Estimated by a model fitted to DFT

tetragonal Na3PaF8(110) deposited on TiO2(101) [I4_1/amd] / surrogate r2SCAN+rVV10 / interface separation energy 0.5 J m⁻²
P6/mmm YCu5(0001) on R-3 ZnSnF6(01-12) / surrogate r2SCAN+rVV10 (remark: this method failed a lab check: work of separation) / interface separation energy 1.4 J m⁻²
tetragonal ZnSnP2(100) deposited on cubic AgCl(100) / surrogate r2SCAN+rVV10 / interface separation energy 0.7 J m⁻²
orthorhombic CoGe2(111) deposited on TiO2(112) [I4_1/amd] / surrogate r2SCAN+rVV10 (remark: this method failed a lab check: work of separation) / interface separation energy 0.6 J m⁻²
cubic LuIr2(111) deposited on orthorhombic Zr3AlN(021) / surrogate r2SCAN+rVV10 / interface separation energy 4.9 J m⁻²
P63/mmc Ru(10-10) on R-3m Sb(0001) / surrogate r2SCAN+rVV10 / interface separation energy 2.9 J m⁻²
TiAl(101)/rock salt-structured NaF(001) interface / surrogate r2SCAN+rVV10 (remark: this method failed a lab check: a work of adhesion's change between two substrates) / work of interfacial separation per unit area 0.5 J m⁻²
hexagonal Ta3AlC2(0001) deposited on hexagonal GaN(10-10) / surrogate r2SCAN+rVV10 (remark: this method failed a lab check: work of separation) / interface separation energy 3.9 J m⁻²
Sr(111)/Ti-terminated Mn5Si3-structured Ti5Si3(10−11) interface / surrogate r2SCAN+rVV10 (remark: this method has passed no lab check, and failed one on pairs that react) / work of interfacial separation per unit area 1.7 J m⁻²
Pm-3m MgPd(111) on F-43m BAs(111)B / surrogate r2SCAN+rVV10 (remark: this method failed a lab check: work of separation) / interface separation energy 2.7 J m⁻²
P4/nmm HfSiS(001) on P-62m CaAgAs(10-10) / surrogate r2SCAN+rVV10 (remark: this method failed a lab check: work of separation) / interface separation energy 0.7 J m⁻²
cubic Mo3Ge(111) deposited on hexagonal MoSe2(0001) / surrogate r2SCAN+rVV10 (remark: this method failed a lab check: work of separation) / interface separation energy 1.3 J m⁻²